* K2Ba2(O2)3 (space group I2_13), V_K, at the allowed chemical potentials that minimize its formation energy: ML-r2SCAN with HSE06 band edges (remark: further charges may be stable) formation energy with Fermi level in mid gap -0.39 eV
* trigonal MgCl2(0001)/trigonal CaMg2Sb2(10-11), lattice match 2: ML-r2SCAN+rVV10 with HSE06 band edges valence offset (film less substrate) -5.67 eV
* tetragonal AlInP2(100) [zincblende (110)] deposited on tetragonal Y2Ge2O7(001): ML-r2SCAN+rVV10 (remark: this method failed a lab check) work of separation 1.07 J/m²
* BaLaSb (space group I4/mmm): ML-r2SCAN+rVV10 formation energy -1.07 eV per atom
* KGdCuO3 (space group C2/m), F on O's site: ML-hybrid DFT (HSE06) (remark: further charges may be stable) transition level above valence band (0/-1) 2.40 eV
* C28Zn26Cr2Te2 (space group P-1): ML-r2SCAN+rVV10 formation energy 0.08 eV per atom
* La3ScNi4 (space group Cm): ML-DFT (r2SCAN) predicted band gap 0.00 eV
* monolayer arsenene supported on Os(10-10): ML-r2SCAN+rVV10 with HSE06 band edges (remark: this method failed a lab check) electron barrier 0.99 eV
* monolayer PtSe2 supported on NiSi2(111): ML-r2SCAN+rVV10 unrelaxed work of separation 0.72 J/m²
* Si(110)/ScGa interface, with interfacial La: ML-DFT (r2SCAN) interface energy -0.21 J/m²
* Ag3As5Os6S11 (space group C222_1), (100) face: ML-DFT (r2SCAN) ionization energy 5.01 eV
* C in Rh at 850 K: ML-DFT (r2SCAN) free energy of segregation to grain boundaries -0.72 eV
* bilayer Zn3In2S6: ML-r2SCAN+rVV10 (remark: this method failed a lab check) work of separation 0.501 J/m²
* La12Co5Ga (space group Immm): ML-DFT (r2SCAN) plasma frequency 1.86 eV
* amorphous 83CaO-17P2O5 (mol%): ML-r2SCAN+rVV10 (remark: a learned potential made the glass) formation energy -3.14 eV/atom
* C16H28P2O5 (space group I-4): ML-r2SCAN+rVV10 shear modulus 5.2 GPa
* CsKAuP (space group P21/m): ML-DFT (r2SCAN) hole mass 2.16 m_e
* In0.1875Ga0.8125As0.625Sb0.375/AlAsP (P fraction 0.9375) interface on InP(001): ML-HSE06 + spin-orbit coupling (remark: this method failed a lab check) electron barrier from the first layer into the second -0.05 eV
* fcc Ru, dilute Fe solute: ML-DFT (r2SCAN) heat of solution from its element 0.23 eV
* YAgTi2O6 (space group C2), (101) face: ML-DFT (r2SCAN) ionization energy 6.01 eV
* CdMg3O4 (space group P3m1): ML-DFT (r2SCAN) mean lattice thermal conductivity with one isotope of each element at 300 K by the Boltzmann equation in r2SCAN 26.9 W/(m K)
* monolayer PbI2 on Ti(0001): ML-r2SCAN+rVV10 unrelaxed work of separation 3.08 J/m²
* Ca3Al2O6 (space group P1): ML-DFT (r2SCAN) electronic permittivity by r2SCAN 3.01
* B6Sb (space group P-3m1): ML-r2SCAN+rVV10 formation energy -0.02 eV per atom
* SrIrGa3 (space group Cmcm), (111) face: ML-DFT (r2SCAN) adsorption energy of O by r2SCAN -1.03 eV
* Sc2OF4 (space group C2/c): ML-DFT (r2SCAN) hole mass 5.9 m_e
* AlGaN2(10-10)/TaTe2 interface: ML-DFT (r2SCAN) interface energy 1.76 J/m²
* BaGa2Se2 (space group C222_1): ML-r2SCAN, over all directions electron effective mass 0.38 electron masses
* BeMoN2 (space group P6_3/mmc), Be and Mo on each other's sites, charge: 0: ML-DFT (r2SCAN) energy to exchange two nearby atoms 5.36 eV
* Sr3Nb2O8 (space group Cmc2_1): ML-DFT (r2SCAN) hole mass 8.0 m_e
* MnCoNiAl (space group Pmmm): ML-DFT (r2SCAN) plasma frequency 5.04 eV
* amorphous As66Te32Se2: ML-r2SCAN+D3 (remark: a learned potential made the glass) formation energy 0.12 eV/atom